## pseudobrookite Sc2TiO5
ML-r²SCAN results
static k value: 20.1

## Sr3Rh(CN)3 [P63/m]
ML-r²SCAN results
static k value: 12.3

## Gd1 Ni1 O6 Ti1 Y1 [P2_1]
ML-r2SCAN+U, with HSE06's ε∞ results
static k value: 23.7

## Tl6SeCl4 [P4/mnc]
ML-r2SCAN and r2SCAN+rVV10 results
static k value: 21.6

## Mg3 Nb4 O16 V3 [C2/m]
ML-r2SCAN and HSE06 results
static k value: 14.3

## Ca2 La1 O6 Ru1 [P2_1]
ML-r2SCAN and PBEsol results
static k value: 24.5

## Mg2 O3 V1 [Cm]
ML-r2SCAN+U and HSE06 results
static k value: 9.9

## F6 Ra2 Sr1 [Cc]
ML-r²SCAN results
static k value: 9.7